Estimates for ideal, clean interfaces

Calculations on a trigonal SiTe2(10-10)/hexagonal BaAg5(10-10) stack with ML-estimated r2SCAN+rVV10 yield a work of separation (WoS) of 1.35 J/m2.
With ML-estimated r2SCAN+rVV10, we obtain for an orthorhombic ZrGe2(001)/cubic CoSi2(111) stack a work of separation (WoS) of 2.27 J/m2.
With ML-estimated r2SCAN+rVV10, we obtain for Amm2 KNbO3(010) on I4/mmm SnF4(001) a work of separation (WoS) of 0.51 J/m2.
Calculations on a C15 YNi2(110)/rock-salt HgPo(110) stack with ML-estimated r2SCAN+rVV10 yield a work of separation (WoS) of 2.68 J/m2.
With ML-estimated r2SCAN+rVV10, we obtain for a rock-salt ThP(100)/tetragonal InGaSb2(001) [zincblende (100)] stack (remark: this method failed a lab check: work of separation) a work of separation (WoS) of 1.13 J/m2.
Calculations on Ta(110) on top of LiCl(001) with ML-estimated r2SCAN+rVV10 (remark: this method failed a lab check: a work of adhesion's change between two substrates) yield an interfacial cleavage energy of 0.35 J/m2.
Calculations on Pnma TcP3(100) on Pna21 ZnSiN2(010) with ML-estimated r2SCAN+rVV10 yield a work of separation (WoS) of 1.96 J/m2.
Calculations on a cubic SiC2N4(100)/trigonal SnSe2(0001) stack with ML-estimated r2SCAN+rVV10 yield a work of separation (WoS) of 0.19 J/m2.
Calculations on a trigonal Sc2C(01-11)/hexagonal WC(10-10) stack with ML-estimated r2SCAN+rVV10 yield a work of separation (WoS) of 3.65 J/m2.
Calculations on a bcc Cr(111)/orthorhombic ZrSi(001) stack with ML-estimated r2SCAN+rVV10 yield a work of separation (WoS) of 3.5 J/m2.
With ML-estimated r2SCAN+rVV10, we obtain for a hexagonal Tb(0001)/cubic Na2Se(111) stack (remark: this method failed a lab check: work of separation) a work of separation (WoS) of 0.6 J/m2.
Calculations on a L12 ThRh3(111)/cubic ZrRh3(111) stack with ML-estimated r2SCAN+rVV10 yield a work of separation (WoS) of 4.49 J/m2.